According to ML-r2SCAN+U, the (110) surface of K2Li3GaO4 in Ibam (from the bulk band edges) has a VBM depth below vacuum of 3.6 eV.

At the ML-r2SCAN level, the Eu2(O2)Cl2 (0 0 1) surface in No. 12 (from the bulk band edges) shows a VBM depth below vacuum of 7.2 eV.